# Approximate values from a learned model for possibly hypothetical materials

Crystal; Method; Remark; Result
amorphous aluminum silicon oxynitride (Al0.55Si0.45O1.13N0.397); ML-r2SCAN meta-GGA; a learned potential made the glass; predicted E_g (with band tails) 3.5 eV
a-Se0.74Ge0.26; ML-r2SCAN+D3; a learned potential made the glass; predicted band gap E_g excluding band-tail states 1.8 eV
amorphous Si82Ti11Sc7 oxynitride with 10% N; ML-HSE06 hybrid DFT; a learned potential made the glass; predicted E_g (with band tails) 3.8 eV
amorphous titanium magnesium oxynitride (Ti0.77Mg0.23O1.377N0.262); ML-r2SCAN meta-GGA; a learned potential made the glass; predicted E_g (with band tails) 2.3 eV
a-Te0.36Ge0.24Sb0.22Se0.12As0.06; ML-r2SCAN+D3; a learned potential made the glass; predicted band gap E_g excluding band-tail states 1.0 eV
amorphous Sb41Sr41Ta18 oxide; ML-HSE06 hybrid DFT; a learned potential made the glass; predicted E_g (with band tails) 4.3 eV
amorphous As75Y14Sr11 oxynitride with 36% N; ML-HSE06 hybrid DFT; a learned potential made the glass; predicted E_g (with band tails) 3.5 eV
amorphous Si62Sr31Ti7 oxide; ML-r2SCAN meta-GGA; a learned potential made the glass; predicted E_g (with band tails) 3.4 eV